Predictions of a model fitted to DFT for materials that may not exist.

formula & symmetry & functional & Drude plasma frequency [eV] \\
\hline
Pr$_{2}$Pd$_{2}$Ag & P4/mbm & ML-DFT-r2SCAN & 3.66 \\
Ni$_{3}$AgTe & Pm-3m & ML-DFT-r2SCAN & 4.29 \\
Zr$_{4}$Ni$_{3}$Cu & Pmm2 & ML-DFT-r2SCAN & 3.22 \\
ZrIrHg & Cmcm & ML-DFT-r2SCAN & 4.44 \\